Machine-learned estimates follow: all values approximate what the named method would give, and none is a calculation or measurement. Some random noise has been added.

For the defect in germanium made by adding an extra W atom between lattice sites to the dopant-decorated vacancy CV (remark: all defects neutral), the interstitial trapping energy at the surrogate HSE06 level of theory is 4.6 eV.
The surrogate HSE06 result for the defect-defect binding energy of the Ca_Si substitutional defect and Sr at a site normally held by Si in adjacent positions in the Si (Fd-3m) lattice (remark: all defects neutral) is 2.6 eV.
Note on a cluster of two Sn and two Ge substituted next to a vacancy in Si (Fd-3m) (remark: all defects neutral): total vacancy-dopant binding energy with surrogate HSE06 is 2.3 eV.
For the first-neighbour pair formed by a single La atom replacing Si and interstitial Sc in SiGe, ordered as zinc blende (the real alloy is random), the surrogate HSE06 binding energy (neutral pair relative to its separate neutral parts, positive if bound) is 2.3 eV.
Property: pair binding energy (energy of the isolated neutral defects minus that of the neutral pair); system: the first-neighbour pair formed by one Cu atom in place of a host Si atom and a single Fe interstitial in SiGe; surrogate HSE06 value: about 1.90 eV.
Note on a vacancy decorated with three As on adjacent substitutional sites in Si (Fd-3m) (remark: all defects neutral): total vacancy-dopant binding energy with surrogate HSE06 is 5.1 eV.
Within surrogate HSE06, the pairwise binding energy for the nearest-neighbour pair of Sc at a site normally held by Si and the Cl-on-Si substitution in Si (Fd-3m) (remark: all defects neutral) comes to 3.2 eV.
Within the surrogate HSE06 approximation, the binding energy (neutral pair relative to its separate neutral parts, positive if bound) for a defect pair in silicon with an interstitial Fe atom next to the Ni interstitial takes the value 1.01 eV.
Checked the surrogate HSE06 pair binding strength (energy by which the neutral pair lies below its separate neutral constituents) for a pair of adjacent defects in silicon comprising Se at a site normally held by Si and a single Co atom replacing Si and got about 2.3 eV.
The total cluster binding energy obtained with surrogate HSE06 for the SnGe2V cluster in silicon (remark: all defects neutral) is 2.06 eV.
Next is a pair of adjacent defects in SiGe (F-43m) comprising B substituting for Ge and a single F atom replacing Si, where surrogate HSE06 puts the neutral complex binding energy at 1.2 eV.
Property: trapping energy (energy released when the neutral cluster binds one more neutral interstitial); system: one Pd atom in an interstitial position bound to a dopant-vacancy complex of composition ZnV in Si (Fd-3m); surrogate HSE06 value: about 3.6 eV.
For a system consisting of a complex of one vacancy and one Se on adjoining lattice sites in silicon after capturing an extra F atom between lattice sites, the surrogate HSE06 neutral-interstitial binding energy is 2.9 eV.
Next is the defect in Ge (Fd-3m) made by adding Ti at an interstitial site to a monovacancy with one B substituted in its first shell, where surrogate HSE06 puts the trapping energy (energy released when the neutral cluster binds one more neutral interstitial) at about 4.01 eV.
The trapping energy (energy released when the neutral cluster binds one more neutral interstitial) that surrogate HSE06 assigns to the Bi4V complex in germanium after capturing one Ti atom in an interstitial position is 1.17 eV.
When one Cl atom in place of a host Ge atom paired with a substitutional Pt atom at nearest-neighbour distance in Ge (Fd-3m) is treated with surrogate HSE06, the association energy (energy released on pairing, with all species neutral) is 1.2 eV.
Turning to a substitutional Li atom in the first coordination shell of an interstitial Cr atom in silicon, the surrogate HSE06 binding energy (neutral pair relative to its separate neutral parts, positive if bound) amounts to about 2.3 eV.
The entry for an extra Fe atom between lattice sites added to a vacancy decorated with one Bi on adjacent substitutional sites in silicon records the surrogate HSE06 interstitial binding energy (relative to the existing neutral cluster and a distant neutral interstitial, positive if bound) as about 2.46 eV.
